Estimates, from a fitted model

For each compound: ML-estimated high-frequency relative permittivity; ML-estimated Young's modulus E [GPa]; ML-estimated formation enthalpy [eV/at.]; ML-estimated thermal conductivity λ [W m⁻¹ K⁻¹]; ML-estimated Debye temperature [K]
MgCd3SeS3 is 4.9 47 -0.98 3.45 224
CdLi2V4O12 (Pnma, orthorhombic) is 3.9 70 -2.30 1.94 393
YC3F6 is 2.0 22 -2.31 1.91 240
Ge3P4 is 12 90 -0.09 8.7 371
Na7NdV2S10 is 4.7 34 -1.33 0.94 256
Al0.56In0.027Ga0.41C0.003N is 4.5 290 -1.20 17.6 737
Ba0.97Cr0.03Te is 5.5 45 -1.97 2.81 167
Pb1.83Zn0.2Nb1.8O6.39 is 5.7 100 -2.26 1.11 302
Gd2SO4 is 4.0 110 -3.08 2.15 340
chalcopyrite BeP2Sn is 9 130 -0.27 19.2 440
ZrS2F16 is 1.8 13 -2.37 1.12 184
Bi0.01Te0.003Pb0.999Se0.991 is 24 67 -0.50 1.59 166
Ga0.23Al0.256In0.13NB0.384 is 4.5 260 -0.98 6.8 694
SmYSnSe3S is 9 72 -1.66 0.84 238
Mn2S3O8 is 3.0 51 -1.62 2.40 346
Al0.6Si0.4 is 18 100 -0.03 22.1 473
Ga0.17In0.83P is 9 90 -0.38 14.1 319
DyAs3F18 is 1.9 22 -2.61 1.46 203
Ba9Ir3Sn2Se19 is 6.6 50 -1.41 0.56 184
Mg0.98Fe0.02O (Fm-3m, cubic) is 3.0 300 -3.08 25.1 925
ReP2H8Br6 is 3.6 14 -0.41 1.11 160
CdCu2SeO6 is 3.7 71 -0.98 2.51 304
ZnTl2S4 (Fd-3m, cubic) is 7.3 43 -0.44 0.89 187
Sr3Zn5In2O11 is 3.7 130 -2.20 3.40 385